## Ca2Pt4GaAs3 (space group P-4m2)
ML-r2SCAN meta-GGA results
interband ε_2 at 0.5 eV: 60

## Hf2RuNiBi2 (space group R3)
ML-r2SCAN with spin–orbit coupling results
energy separation of the spin-split conduction bands: 3.5 meV

## Mg3Be2B12Sb2O28 (space group Cm)
ML-r2SCAN with spin–orbit coupling results
energy separation of the spin-split conduction bands: 0.0 meV

## Sn2(GaF4)F3 (space group Pnma)
ML-r2SCAN+rVV10 shifted to the HSE06 gap results
birefringence Δn at 589 nm: 0.035

## Ni2Pd6Ag (space group C2/m)
ML-r2SCAN meta-GGA results
Θ_CW: 389 K

## Mg4Si2N (space group I4/mmm)
ML-r2SCAN meta-GGA results
ħω of the lowest plasmon: 12.9 eV

## Ni3PdS8 (space group C2/m)
ML-r2SCAN+rVV10 results
interband ε_2 at 0.75 eV: 26.8

## La13Bi3N6 (space group Pmma)
ML-r2SCAN meta-GGA results
reflectivity (633 nm): 33.7 %

## lithium aluminum sulfate (LiAl(SO4)2) (space group C2/m), (1 0 0) surface plane
ML-r2SCAN meta-GGA results
offset of occupied surface levels above the VB edge: 0.84 eV

## La2AlGe6 (space group C2/m)
ML-r2SCAN meta-GGA results
interband ε_2 at 0.5 eV: 43.1

## Ir(111)/WO2(100) (tugarinovite type)
ML-r2SCAN+rVV10 results
remark: this method failed a lab check
min(W_sep, 2γ_metal): 2.15 J/m^2

## BaCoSn (space group P4/nmm)
ML-r2SCAN meta-GGA results
interband ε_2 at 5 eV: 5.95

## NaYI4 (space group P2/m)
ML-r2SCAN+rVV10 results
splitting of the top two valence bands: 0.047 eV

## Ta4Ti8Zn2Ga3Ge (space group P4/mmm)
ML-r2SCAN meta-GGA results
net spin moment: 0.001 μ_B/atom

## Ag2SiSe3 (space group Cc)
ML-r2SCAN meta-GGA results
largest gap in the vibrational density of states (VDOS): 106 1/cm

## V2CrAs2Pb2O8F9 (space group P21)
ML-r2SCAN+U results
estimated smallest valence-to-conduction band separation at the same k-point: 2.32 eV